Surrogate-model predictions

monoclinic HfO2 (space group P21/c), Ba on Hf's site next to interstitial Ni by ML-predicted HSE06 (remark: shallow levels aren't counted) => transition level above valence band (0/-1) 2.8 eV
alpha-quartz SiO2 (space group P3221), oxygen–nitrogen defect pair (O_i–N_O) by surrogate HSE06 (remark: shallow levels aren't counted) => transition level above valence band (+1/0) 1.83 eV
4H-SiC (space group P63mc), sulfur–boron defect pair (S_Si–B_Si) by estimated HSE06 (remark: shallow levels aren't counted) => transition level above valence band (+1/0) 2.34 eV